The following values are all machine-learning estimates of the named functional's results, rather than calculations or measurements. Some random noise has been added.

Next is Au(001) deposited over 1.4e15 atoms/cm² of H on IrO2(110) (rutile structure) (remark: not checked against measurements), where ML-r2SCAN puts the relaxed interfacial work of separation at 0.2 J/m2.
We consider the Ru(0001)/Zr-ended aluminium diboride-type ZrB2(0001) boundary decorated with 6.4 atoms/nm² of F (remark: this method has passed no lab check, and failed one on pairs that react), for which the ML-r2SCAN+rVV10 work of separation (relaxed, with the impurity staying on whichever surface gives the lower energy) is about 1.42 J/m².
System: the Al3Sc(111)/CrB-type NbB(010) boundary decorated with an amount of F equivalent to 3/4 ML (remark: this method has passed no lab check, and failed one on pairs that react); functional: ML-r2SCAN+rVV10; work of separation after relaxation: about 1.4 J/m².
For the Pd(111)/S-ended 211 MAX-type Ti2SC(0001) stack with a sheet density of 1.6e14 Mg atoms per cm² between the layers (remark: not checked against measurements), the ML-r2SCAN film-substrate work of separation (including relaxation, with the impurity remaining on the surface where it is more stable) is about 1.2 J/m2.
The ML-r2SCAN+rVV10 functional places the relaxed work of adhesion for CrB-type VB(101) coated with Cu(111), with 1.0e15 Cl atoms per square centimetre at the boundary (remark: this method has passed no lab check, and failed one on pairs that react) at 0.7 J/m².
Turning to Ir(001) deposited over a sheet density of 7.3e14 S atoms per cm² on anti-CdI2-type Nb2C(01-11) (remark: this method has passed no lab check, and failed one on pairs that react), the ML-r2SCAN+rVV10 work of separation amounts to 1.9 J/m2.
The interfacial work of separation that ML-r2SCAN assigns to Pt(111) on ReO3(110) (rhenium trioxide structure) with 6.3e14 atoms/cm² of O where the two meet (remark: not checked against measurements) is 0.1 J/m².
The ML-r2SCAN+rVV10 relaxed adhesion energy (work per area to split the interface, minimized over which surface keeps the impurity) for Pt(001) on Fe2P-type Pd2Si(11-21) with Cr at a dose of 7.5e14 cm^-2 where the two meet (remark: this method has passed no lab check, and failed one on pairs that react) is 3.66 J/m2.
For the Al(111)/Ti-ended TiB2(0001) (aluminium diboride structure) junction incorporating an amount of P equivalent to 2/3 ML (remark: this method has passed no lab check, and failed one on pairs that react), ML-r2SCAN+rVV10 gives the work of adhesion (energy per area to part the interface into relaxed surfaces, leaving the impurity where the energy is lower) as 1.59 J/m2.
Method: ML-r2SCAN; property: relaxed interfacial work of separation; structure: a film of Co(0001) on delafossite-type PdCoO2(01-12) with N at an areal density of 13.1 nm^-2 at the interface (remark: not checked against measurements); value: 1.8 J/m2.
Within ML-r2SCAN+rVV10, the work of separation (relaxed separated slabs minus the joined interface, per unit area, with the impurity on its preferred side) for a film of Bi(0001) on Fe2P-type Pd2Si(0001) with an amount of F equivalent to 1.44 ML at the interface (remark: this method has passed no lab check, and failed one on pairs that react) comes to about 0.7 J/m².
